Estimates from a network trained on simulations:

When hexagonal Ge₇La₄MgMn (P-6, no. 174) is calculated with ML-DFT-r2SCAN, the E_form is -0.73 eV atom⁻¹.
When an amorphous SiO₂/HfO₂ stack with an oxide layer whose cations are 75% magnesium and 25% beryllium is calculated with ML-DFT-r2SCAN (remark: a learned potential made the glass; this method failed a lab check; the HfO2 is largely crystalline), the shift in threshold voltage is -0.259 V.
When the TaSn₂/c-BN(110) interface is calculated with ML-r²SCAN with HSE06 band edges (remark: this method failed a lab check), the electron injection barrier is 2.67 eV.
When tetragonal GeLi₂S₄Sr (I-42m, no. 121) is calculated with ML-DFT-r2SCAN, the static dielectric constant is 9.4.